CdCa2Sb2 in Pnma, no. 62 was studied in ML-r2SCAN+rVV10, where its valence-band hole effective mass equals 0.33 m0.
Within ML-r2SCAN+rVV10 with HSE06 band edges, fluorite CaF2(110)/tetragonal AgGaS2(101) is found to have a valence band discontinuity ΔEv (positive if higher in CaF2) of -4.06 eV.
Within ML-r2SCANh, DySbO4 in P-1, no. 2 is found to have a high-frequency dielectric constant of 3.84.
In3Hf in I4/mmm, no. 139 was studied in ML-r²SCAN, where its electrical resistivity at 300 K equals 14.0 uOhm cm.
The (010) surface of Y2MnCo2Si5 in C2/c was studied in ML-r²SCAN, where its WF equals 3.98 eV.
Within ML-r2SCAN+rVV10, Hf8CeSe18 in R-3m, no. 166 is found to have a B0 of 31.8 GPa.
Within ML-r²SCAN, melt-quenched amorphous Sc0.28Al0.25Hf0.25Sr0.22O0.773N0.494 (remark: a learned potential made the glass) is found to have a static dielectric constant ε0 of 16.3.
Within ML-HSE, the (111) facet of MgB2O4 in Fd-3m, no. 227 (from the bulk band edges) is found to have an ionisation energy of 6.00 eV.
cubic KBr(100) deposited on rhombohedral Cs2O(10-14) was studied in ML-r2SCAN+rVV10 (remark: this method failed a lab check), where its work of separation W_sep equals 0.28 J/m^2.
Within ML-r²SCAN, HfH2 on InGaAs2(110) is found to have an interfacial energy of 0.84 J/m^2.
Zn3Mo on amorphous ZrO2 was studied in ML-r²SCAN (remark: a learned potential made the glass; this method failed a lab check), where its Φm,eff equals 3.91 eV.
Within ML-r²SCAN, ZnGeTe2 in P4_1, no. 76 is found to have an average lattice thermal conductivity κL at 300 K without isotope scattering (Boltzmann transport equation, r2SCAN) of 1.74 W m-1 K-1.
Within ML-r2SCAN+rVV10, the (001) facet of In7BiS20 in Cm, no. 8 is found to have a surface energy σ of 0.17 J/m^2.
A neutral vacant yttrium site in Au6SnNi5Y3 in R3, no. 146 (Y-rich limit) was studied in ML-r²SCAN, where its ΔEf equals 3.75 eV.
Within ML-r2SCAN with HSE06's shift, melt-quenched amorphous (SiO2)0.85(BaO)0.15 (remark: a learned potential made the glass; this method failed a lab check) is found to have a predicted E_Tauc of 6.56 eV.
melt-quenched amorphous (TiO2)0.53(SiO2)0.47 was studied in ML-r²SCAN (remark: a learned potential made the glass), where its static dielectric constant ε0 equals 10.1.
Within ML-r2SCAN+rVV10, MoSSe monolayer (S side down) contacted by TaC(100) is found to have a work of adhesion W_adh for rigid separation of 0.82 J/m^2.
Within ML-r²SCAN, Rh3LuN in Pm-3m, no. 221 is found to have an E_form of -0.65 eV per atom.
Within ML-r2SCAN, quasi-harmonic to first order, Pt2Ti2B3 in Cmcm, no. 63 is found to have a mean linear thermal expansion coefficient at 300 K from r2SCAN of 7.7 ×10⁻⁶ K⁻¹.
Within ML-r²SCAN, Ca3MgO4 in Cm, no. 8 is found to have an average lattice thermal conductivity κL at 300 K without isotope scattering (Boltzmann transport equation, r2SCAN) of 14.1 W m-1 K-1.
Within ML-HSE, RhSr2Cl7 in C2/c, no. 15 is found to have a predicted band-gap energy of 3.29 eV.
KRbSi4TeS6 in I-43m was studied in ML-r2SCAN+rVV10, where its predicted band-gap energy equals 2.94 eV.
Within ML-r²SCAN, IrRu5W2 in R3, no. 146 is found to have an electrical resistivity at 300 K of 28.7 uOhm cm.
melt-quenched amorphous (TeO2)0.582(Ta2O5)0.213(Bi2O3)0.128(Al2O3)0.078 was studied in ML-r²SCAN (remark: a learned potential made the glass), where its static dielectric constant ε0 equals 19.5.